Approximate values from a learned model for possibly hypothetical materials.

Task: estimate the ML-r²SCAN result for amorphous Fe61Zr21B18 (at.%) (remark: a learned potential made the glass).
Answer: formation energy 0.0 eV/atom

Q: What does ML-r2SCAN+rVV10 give for amorphous Sb16Se84 (at.%) (remark: a learned potential made the glass)?
A: The formation energy is 0.0 eV/atom.

Task: estimate the ML-r2SCAN+rVV10 result for amorphous B57P30C13 (at.%, mass density 1.916 g cm⁻³) (remark: a learned potential made the glass).
Answer: formation energy 0.3 eV/atom

Q: What does ML-r2SCAN+rVV10 give for amorphous As63Te21S16 (at.%) (remark: a learned potential made the glass)?
A: The formation energy is 0.1 eV/atom.

Q: What does ML-r2SCAN+rVV10 give for amorphous Si78As22 oxide (remark: a learned potential made the glass)?
A: The formation energy is -2.7 eV/atom.

Q: What does ML-r2SCAN+rVV10 give for amorphous Hf51Ta27Al22 oxide (remark: a learned potential made the glass)?
A: The formation energy is -3.4 eV/atom.

Q: What does ML-r²SCAN give for amorphous W72Ta25Y3 (remark: a learned potential made the glass)?
A: The formation energy is 0.3 eV/atom.

Q: What does ML-r2SCAN+rVV10 give for amorphous PbO–Al2O3–La2O3 (93.6 mol% PbO, 4.8 mol% Al2O3, 1.6 mol% La2O3) (remark: a learned potential made the glass)?
A: The formation energy is -1.5 eV/atom.

Q: What does ML-r2SCAN+rVV10 give for amorphous Zr48C43H9 at 1.821 g/cm³ (remark: a learned potential made the glass)?
A: The formation energy is -0.4 eV/atom.

Task: estimate the ML-r2SCAN+rVV10 result for amorphous In33As15Sb52 (at.%) (remark: a learned potential made the glass).
Answer: formation energy 0.0 eV/atom

Task: estimate the ML-r2SCAN+rVV10 result for amorphous La67Sn17Se16 (at.%) (remark: a learned potential made the glass).
Answer: formation energy -0.9 eV/atom

Task: estimate the ML-r2SCAN+rVV10 result for amorphous Al2O3-Bi2O3 (molar ratio 79:21) (remark: a learned potential made the glass).
Answer: formation energy -2.8 eV/atom